Surrogate-model predictions

We ran ML-HSE06 on a pair made of P substituting for O and an interstitial K atom in α-Al2O3 (R-3c) (remark: shallow levels aren't counted) and found that its transition level above valence band (+2/+1) is 2.46 eV. We ran ML-estimated HSE06 on F on O's site next to W on La's site in hexagonal La2O3 (P-3m1) (remark: shallow levels aren't counted) and found that its transition level above valence band (-1/-2) is 4.65 eV. When a pair made of an interstitial Cu atom and the Hf self-interstitial in monoclinic HfO2 is calculated with ML-predicted HSE06 (remark: shallow levels aren't counted), the transition level above valence band (+1/0) is 4.71 eV. When a pair made of an interstitial K atom and the O self-interstitial in α-quartz SiO2 is calculated with surrogate HSE06 (remark: shallow levels aren't counted), the transition level above valence band (0/-1) is 3.25 eV.